Output of a DFT surrogate for known or invented materials

According to ML-r²SCAN, KGaO₂ in R3 has an orientation-averaged linear expansion coefficient α(300 K) of 11.9 ppm/°C.

According to ML-r2SCAN, quasi-harmonic to first order, LaTaP in P6₃/mmc has an α_V/3 at room temperature (r2SCAN) of 7.7 ppm/°C.

At the ML-r²SCAN level, In₃Se₄ in P6₃/m shows an orientation-averaged linear expansion coefficient α(300 K) of 12.7 ppm/°C.

At the ML-r²SCAN level, Al₃InC in Pm3̄m shows an orientation-averaged linear expansion coefficient α(300 K) of 11.2 ppm/°C.

According to ML-r2SCAN, quasi-harmonic to first order, SnP₂O₆ in R3̄ has an α_V/3 at room temperature (r2SCAN) of 8.9 ppm/°C.

At the ML-r²SCAN level, Ca₂La₄AlZnSn₃ in P4mm shows an orientation-averaged linear expansion coefficient α(300 K) of 13.0 ppm/°C.

According to ML-r2SCAN+rVV10, ordered Sr₀.₅Ca₀.₅P in P6̄2m has an orientation-averaged linear expansion coefficient α(300 K) of 11.9 ppm/°C.

According to ML-r2SCAN+rVV10, quasi-harmonic to first order, In4Pb2N6O3 in P-1 has an α_V/3 at room temperature (r2SCAN) of 10.6 ppm/°C.